Estimates, from a fitted model

Columns: ML-estimated band-gap energy [eV]; ML-estimated formation enthalpy [eV/atom]; ML-estimated volume per atom [Å^3]; ML-estimated bulk modulus K [GPa]; ML-estimated heat conductivity [W/(m K)]
CdSb2Sn is 0.09 -0.05 33.9 48 3.41
As2Se1.71O1.29 [C2/m, No. 12] is 1.9 -0.56 20.9 24 1.74
GaAs0.27P0.73 [I-42d, No. 122] is 2.1 -0.48 20.8 80 26.3
KAlSe2O6 is 5.5 -1.82 14.29 39 2.14
Sr0.03Ba1.97MgB6O12 is 7.0 -2.94 11.45 59 3.17
KTi2YO6 is 3.3 -3.35 11.85 160 2.86
Sb2Rh0.99Co0.01 is 0.59 -0.41 21.5 120 7.2
TlSc5Se8 is 1.2 -1.72 24.3 57 1.49
Cs0.02K1.98VAgS4 is 1.9 -1.00 26.3 21 0.93
Cu1.1Pt0.332Zn0.498Pd0.14Bi0.97S2.96 is 0.9 -0.47 20.6 60 0.86
SrFe2Se2 is 0.72 -0.92 20.4 50 1.61
Ga1.87Ti0.13O3 is 4.7 -2.31 10.61 190 5.9
Na2GeTe4 is 1.1 -0.51 32.5 17 0.65
Rb3GaAs2 is 1.1 -0.57 35.9 18 0.96
Ca2SmAlSe5 is 2.5 -1.89 25.3 49 0.92
NaIn0.93Co0.07O2 [R-3m] is 3.1 -1.88 12.14 110 4.75